compound, space group, functional, interband imaginary permittivity ε″ at 0.5 eV
CoAg2Tl6, C2/m, ML-r²SCAN, 95
Sc3Ti3Fe2C4N4, P-42m, ML-r²SCAN, 22.2
CaPdAl, Pnma, ML-r²SCAN, 67
La5Ru2Pd, I4/mcm, ML-r²SCAN, 89
CaMgCu9Si3Ru2, P21/m, ML-r²SCAN, 70
As, Cmcm, ML-r2SCAN+rVV10, 4.9
Ca2La4Pu3Cu6, P4/mmm, ML-r²SCAN, 73
W19MoSi4, P2/m, ML-r²SCAN, 72
Hf9Zr14InNi7Pt16Pb21, P-1, ML-r²SCAN, 30.9
Ta3Ni5, Cmmm, ML-r²SCAN, 62
CaZr3Sc11Ga36Pd2, P4/mbm, ML-r²SCAN, 64
RhIrAl2, Fm-3m, ML-r²SCAN, 24.9
Sr6VSn, Pm-3, ML-r²SCAN, 35.7
Hf4MoIr3, Im-3m, ML-r²SCAN, 47
Y5HfAs6, C2/m, ML-r²SCAN, 1.53
Hf2Zn6PtAu, P-4m2, ML-r²SCAN, 71
La3Cd4O8, C2/m, ML-r²SCAN, 1.07
Ba4Tm2Al5Ga4Ge, Pmmm, ML-r²SCAN, 30.1
Ti7Ga5Cu7Sb9, I4/mmm, ML-r²SCAN, 46
Ti10NiSb6, P-31m, ML-r²SCAN, 71
LuFeSi, Pnma, ML-r²SCAN, 47
La3P2N3, P2/m, ML-r²SCAN, 1.78
BaAg2AuCa, Imm2, ML-r²SCAN, 50
PdCu4Zn, C2/m, ML-r²SCAN, 57
Ti2CuAuC, P4/mmm, ML-r²SCAN, 43.7
LaCaPt2Ga2, P-3m1, ML-r²SCAN, 66
Au4Nb3Mo4, C2/m, ML-r²SCAN, 84
Ga4Fe6N10F5, R-3m, ML-r²SCAN, 10.5
Mg6PdZn5, P2/m, ML-r²SCAN, 121
ScZnIn3Ni4, C2/m, ML-r²SCAN, 64
Hf7Zn7Cu9GePd13, P2/m, ML-r²SCAN, 87
Sr3Cu3Si8Sb8, Immm, ML-r²SCAN, 21.0